ML-r2SCAN gives Mg3Fe/HfSiO4 (remark: a learned potential made the glass; this method failed a lab check) an effective work function of 3.7 eV.
ML-r2SCAN predicts that CoSi3 on amorphous HfO2 with 2 O/nm² between them (remark: a learned potential made the glass; this method failed a lab check) has an effective work function of 4.0 eV.
ML-r2SCAN predicts that crystalline Ir3Ru/HfSiO4, with 2 interfacial O atoms per nm² (remark: a learned potential made the glass; this method failed a lab check) has an effective work function of 5.6 eV.
ML-r2SCAN predicts that largely disordered AlNb/ZrO2, with 7 interfacial O atoms per nm² (remark: a learned potential made the glass; this method failed a lab check) has an effective work function of 3.8 eV.
ML-r2SCAN gives SnZr/ZrO2 (remark: a learned potential made the glass; this method failed a lab check) an effective work function of 3.8 eV.
ML-r2SCAN gives crystalline Ta3WC4 on amorphous ZrO2 (remark: a learned potential made the glass; this method failed a lab check) an effective work function of 3.9 eV.
ML-r2SCAN gives ZrSn/SiO2 (remark: a learned potential made the glass; this method failed a lab check) an effective work function of 4.2 eV.
ML-r2SCAN predicts that AlCd/ZrO2, with 7 interfacial O atoms per nm² (remark: a learned potential made the glass; this method failed a lab check) has an effective work function of 3.8 eV.
ML-r2SCAN predicts that Re3Au/HfO2 (remark: a learned potential made the glass; this method failed a lab check) has an effective work function of 4.4 eV.
ML-r2SCAN predicts that PdW/HfO2 (remark: a learned potential made the glass; this method failed a lab check) has an effective work function of 4.3 eV.
ML-r2SCAN predicts that crystalline CdRh/SiO2 (remark: a learned potential made the glass; this method failed a lab check) has an effective work function of 4.3 eV.
ML-r2SCAN predicts that Au3Ni/HfSiO4, with 7 interfacial O atoms per nm² (remark: a learned potential made the glass; this method failed a lab check) has an effective work function of 6.3 eV.
ML-r2SCAN gives largely disordered RhTi/Al2O3 (remark: a learned potential made the glass; this method failed a lab check) an effective work function of 4.0 eV.
ML-r2SCAN gives crystalline Ta3YN4 on amorphous ZrO2 with 2 O/nm² between them (remark: a learned potential made the glass; this method failed a lab check) an effective work function of 3.7 eV.
ML-r2SCAN gives crystalline VC/Al2O3 (remark: a learned potential made the glass; this method failed a lab check) an effective work function of 4.4 eV.
ML-r2SCAN predicts that Ga3Hf on amorphous HfSiO4 (remark: a learned potential made the glass; this method failed a lab check) has an effective work function of 4.2 eV.
ML-r2SCAN gives In3Mn on amorphous HfO2 with 2 O/nm² between them (remark: a learned potential made the glass; this method failed a lab check) an effective work function of 4.4 eV.
ML-r2SCAN gives IrAl on amorphous HfO2 (remark: a learned potential made the glass; this method failed a lab check) an effective work function of 4.0 eV.
ML-r2SCAN predicts that crystalline CuTa on amorphous HfO2 with 4.5 O/nm² between them (remark: a learned potential made the glass; this method failed a lab check) has an effective work function of 4.2 eV.
ML-r2SCAN gives crystalline BeTa/HfO2, with 4.5 interfacial O atoms per nm² (remark: a learned potential made the glass; this method failed a lab check) an effective work function of 3.8 eV.
ML-r2SCAN predicts that VN/ZrO2 (remark: a learned potential made the glass; this method failed a lab check) has an effective work function of 3.8 eV.
ML-r2SCAN predicts that NbW/HfO2 (remark: a learned potential made the glass; this method failed a lab check) has an effective work function of 3.8 eV.
ML-r2SCAN predicts that WNb/Al2O3 (remark: a learned potential made the glass; this method failed a lab check) has an effective work function of 3.9 eV.
ML-r2SCAN predicts that crystalline IrNi/HfSiO4, with 4.5 interfacial O atoms per nm² (remark: a learned potential made the glass; this method failed a lab check) has an effective work function of 5.8 eV.
ML-r2SCAN predicts that largely disordered MoSr/HfO2 (remark: a learned potential made the glass; this method failed a lab check) has an effective work function of 3.3 eV.
ML-r2SCAN predicts that largely disordered MgNb/ZrO2, with 7 interfacial O atoms per nm² (remark: a learned potential made the glass; this method failed a lab check) has an effective work function of 3.5 eV.
ML-r2SCAN predicts that OsCu/Al2O3 (remark: a learned potential made the glass; this method failed a lab check) has an effective work function of 4.2 eV.
ML-r2SCAN predicts that Ga3La/HfO2, with 4.5 interfacial O atoms per nm² (remark: a learned potential made the glass; this method failed a lab check) has an effective work function of 3.7 eV.
ML-r2SCAN predicts that crystalline Lu3NbN4/Al2O3 (remark: a learned potential made the glass; this method failed a lab check) has an effective work function of 3.8 eV.
ML-r2SCAN gives P3W/HfO2 (remark: a learned potential made the glass; this method failed a lab check) an effective work function of 4.3 eV.
ML-r2SCAN gives Ta3Zn/HfSiO4, with 7 interfacial O atoms per nm² (remark: a learned potential made the glass; this method failed a lab check) an effective work function of 4.5 eV.
ML-r2SCAN gives largely disordered TaY/HfO2 (remark: a learned potential made the glass; this method failed a lab check) an effective work function of 3.4 eV.